Estimated by a model fitted to DFT

beta-Ga2O3, Mg on Ga's site next to interstitial Ni by ML-estimated HSE06 → energy gain upon Mg_Ga(-1) + Ni_i(+2) → Mg_Ga–Ni_i(+1) 1.19 eV
4H-SiC (space group P63mc), vanadium (V, which isn't a vacancy) on Si's site next to vanadium (V, which isn't a vacancy) on Si's site by estimated HSE06 → binding energy (positive if they attract) (vanadium_Si(0) + vanadium_Si(0) → vanadium_Si–vanadium_Si(0)) 0.48 eV
monoclinic HfO2, S on the O site next to an Y atom occupying a Hf site by surrogate HSE06 → binding energy (attraction positive) for S_O(+8) + Y_Hf(-1) → S_O–Y_Hf(+7) 1.9 eV
wurtzite AlN, S on the N site beside As in place of one N atom by ML-HSE06 → binding energy of the +3 complex -0.57 eV
alpha-Al2O3, complex of substitutional Re on the Al sublattice and Sc in place of one Al atom by ML-HSE06 → fixed-charge binding energy for Re_Al(-1) + Sc_Al(0) → Re_Al–Sc_Al(-1) 0.51 eV
α-quartz SiO2, Nb occupying one Si site and substitutional C on the Si site on neighbouring sites by ML-predicted HSE06 → Fermi-level-dependent binding energy at the conduction band's bottom 1.28 eV